# Machine-learning estimates for possibly hypothetical materials (not calculations)

With ML-HSE06 + SOC, we obtain for In0.9375Ga0.0625P/AlAs0.9375Sb0.0625 on GaAs(110) (remark: this method failed a lab check) a valence band lineup (In0.9375Ga0.0625P measured from AlAs0.9375Sb0.0625) of 0.11 eV.
With ML-DFT (r2SCAN), we obtain for a stack with a mixed oxide of cerium (75%) and strontium (25%) between amorphous SiO2 and amorphous HfO2 (remark: a learned potential made the glass; this method failed a lab check; the HfO2 is largely crystalline) a Vth change of -0.592 V.
Calculations on CsCl-type ThTe (110) on an orthorhombic Cu2GeTe3 (010) substrate with ML-r2SCAN+rVV10 (remark: this method failed a lab check) yield an ideal work of separation of 1.48 J m⁻².
Calculations on two-layer PtNI with ML-r2SCAN+rVV10 (remark: this method failed a lab check) yield a W_sep of 0.302 J m⁻².
With ML-r2SCAN+rVV10 with HSE06 band edges, we obtain for Cl incorporated on the S sublattice in SrBeS2 (strontium beryllium sulfide) in I-42d (remark: further charges may be stable) an E(1+/0) - E_VBM of 3.46 eV.
Calculations on amorphous Si50Sr33B13Mg4 oxynitride with 42% N with ML-r2SCAN with HSE06's shift (remark: a learned potential made the glass; this method failed a lab check) yield a predicted Eg (Tauc) of 4.77 eV.
With ML-DFT (r2SCAN), we obtain for Ir in Al at 750 K a free energy of grain boundary segregation of -0.62 eV.
Calculations on Sr6Ca4In25Ir5 in P6mm with ML-DFT (r2SCAN) yield a plasma frequency ωp of 2.23 eV.
Calculations on the junction between In0.3125Ga0.6875As0.5P0.5 and Al0.375In0.625As on AlP0.75Sb0.25(001) with ML-HSE06 + SOC (remark: this method failed a lab check) yield a conduction band lineup (Al0.375In0.625As measured from In0.3125Ga0.6875As0.5P0.5) of -0.05 eV.
With ML-r2SCAN+rVV10, we obtain for EuAg2Se2 (europium silver selenide) in P-3m1 a predicted band gap of 0.00 eV.
With an ML model of a dielectric-dependent hybrid + SOC, we obtain for the junction between PbTiO3 and LaAl0.5Sc0.5O3 on SrTiO3(001) (remark: this method failed a lab check) a valence band lineup (PbTiO3 measured from LaAl0.5Sc0.5O3) of 1.24 eV.
Calculations on CsYCdP2 (cesium yttrium cadmium phosphide) in P3m1 with ML-DFT (r2SCAN) yield an effective mass of a hole (m*h) of 0.54 m0.
Calculations on a stack with a mixed oxide of cesium (50%) and niobium (50%) between amorphous SiO2 and amorphous HfO2 with ML-DFT (r2SCAN) (remark: a learned potential made the glass; this method failed a lab check; the HfO2 is largely crystalline) yield a Vth change of -1.214 V.
With ML-DFT (r2SCAN), we obtain for Lu4ZnHg2Se9 (lutetium zinc mercury selenide) in Pnma an electronic contribution to the dielectric constant from r2SCAN of 7.34.
Calculations on the junction between Ge and In0.5625Al0.25Ga0.1875As0.1875P0.8125 on Ge(110) with ML-HSE06 + SOC (remark: this method failed a lab check) yield a conduction band lineup (In0.5625Al0.25Ga0.1875As0.1875P0.8125 measured from Ge) of 0.22 eV.
Calculations on Pb (111)/KBr (001) (rock salt type) with ML-r2SCAN+rVV10 (remark: this method failed a lab check) yield an ideal work of separation of 0.25 J m⁻².
With ML-r2SCAN+rVV10, we obtain for amorphous Si71Ga29 oxide (remark: a learned potential made the glass) a per-atom formation energy of -2.67 eV/atom.
With ML-hybrid DFT (HSE06), we obtain for Sr2Mg2O(BO3)2 in R-3m a heat of formation of -2.78 eV/atom.
Calculations on rhombohedral NaInS2 (10-14) on top of cubic BAs (110) with ML-r2SCAN+rVV10 with HSE06 band edges yield a valence band lineup (NaInS2 measured from BAs) of -1.72 eV.
With ML-r2SCAN with HSE06's shift, we obtain for non-crystalline SiKPOx (Si:K:P = 67:21:12) (remark: a learned potential made the glass; this method failed a lab check) a predicted Eg (Tauc) of 6.84 eV.
With ML-r2SCAN+rVV10, we obtain for non-crystalline lanthanum yttrium oxide (La0.69Y0.31O1.5) (remark: a learned potential made the glass) a mass per unit volume of 5.87 g/cm³.
With an ML model of a dielectric-dependent hybrid + SOC, we obtain for the junction between AgSbO3 and KTaO3 on SrZr0.5Ti0.5O3(001) (remark: this method failed a lab check) a valence band lineup (AgSbO3 measured from KTaO3) of 0.69 eV.
With ML-r2SCAN+rVV10, we obtain for rhombohedral Ba2BiSbO6 (11-20) on a cubic Ge (100) substrate (remark: this method failed a lab check) an ideal work of separation of 1.24 J m⁻².
With ML-DD-RSH-CAM, we obtain for the H interstitial in Lu(SeO3)F in P21/m (remark: further charges may be stable) an E(1+/0) - E_VBM of 4.17 eV.
Calculations on AcBiOTe2 in P4/nmm with ML-r2SCAN+rVV10 yield a heat of formation of -1.74 eV/atom.
Calculations on the (0 0 1) NiNbO3F surface in P-1 with ML-r2SCAN+U yield an ionization potential of 7.52 eV.
With ML-r2SCAN with HSE06's shift, we obtain for amorphous W5Si4S42Te49 (remark: a learned potential made the glass; this method failed a lab check) a predicted Eg (Tauc) of 0.71 eV.
Calculations on a fcc Cu (100)/tetragonal Nd2O2Te (102) Schottky contact with ML-r2SCAN+rVV10 with HSE06 band edges (remark: this method failed a lab check; 4f levels left out) yield an electron injection barrier of 1.06 eV.
With ML-RPBE, we obtain for the (1 1 0) surface of Ti7Te6 (titanium telluride) in P-1 a RPBE ΔE_ads(*N) of -1.73 eV.
With ML-DFT (r2SCAN), we obtain for Co6NiGe3S13 in I4/m an electron-phonon resistivity at 300 K of 73 μΩ·cm.
Calculations on Y6MgPd2 in Immm with ML-DFT (r2SCAN) yield a plasma frequency ωp of 1.53 eV.
With ML-DFT-PBEsol, we obtain for MnVSi8Tc2 in P3m1 an electron-phonon resistivity at 300 K of 59 μΩ·cm.